Machine-learning estimates for real and hypothetical materials (not first-principles results):

ordered Cu2Ga0.5Al0.5 (space group No. 123)
functional: ML-r²SCAN
longitudinal wave velocity: 5.0 km/s

P-3m1 Ta2C(10-10) on Pnma LaRhO3(110)
functional: ML-r2SCAN+rVV10
interface dipole barrier: 0.6 eV

CoSb2HfO6 (space group C2/m)
functional: ML-r2SCAN+U
μ_0M: 0.00 T

cubic Ta3Al2C(100)/hexagonal BeO(10-10)
functional: ML-r2SCAN+rVV10
minimum interfacial distance: 1.9 angstrom

Pt4SrSi12 (space group No. 12)
functional: ML-r²SCAN
estimated energy gap including spin-orbit interaction: 0.0 eV

BaNiSb2 (space group Fmm2)
functional: ML-r²SCAN
ρλ along the worst axis: 114 ×10⁻¹⁶ Ω m²

Y3CeK4Se8 (space group No. 166)
functional: ML-r2SCAN+rVV10 shifted to the HSE06 gap
optical absorption edge at 1 μm⁻¹ (direct transitions only): 3.4 eV

RhPdAg7Cu4 (space group No. 28)
functional: ML-r²SCAN
mean sound velocity v_m: 2.1 km/s

P-3m1 CaO2H2(0001) on R-3m As(0001)
functional: ML-r2SCAN+rVV10
minimum interfacial distance: 2.6 angstrom

In2RaSe4 (space group No. 97)
functional: ML-r2SCAN+rVV10 shifted to the HSE06 gap
direct contribution to the absorption coefficient at 589 nm: 0 per μm

Cu12CoFeTi3Zr3 (space group No. 139)
functional: ML-r²SCAN
spectral position of the reflectivity minimum: 508 nm

In2Mn5Te2As7 (space group No. 55)
functional: ML-HSE06
estimated energy gap including spin-orbit interaction: 0.1 eV